Formula  Space group  Case  Functional  Ionization potential [eV]
hexagonal GaGe₈In₇O₃Se₂₁ (101̄2)  P6₃/mmc, No. 194  from the bulk band edges  ML-r2SCAN+rVV10  5.88
monoclinic As₂InNa₃ (001)  P2₁/c, No. 14  from the bulk band edges  ML-r2SCAN+rVV10  3.16
monoclinic LiN₃ (203̄)  C2/m, No. 12  from the bulk band edges  ML-r2SCAN  6.10
C17H17N3OS  P-1  (001) surface, from the bulk band edges  ML-r2SCAN  5.24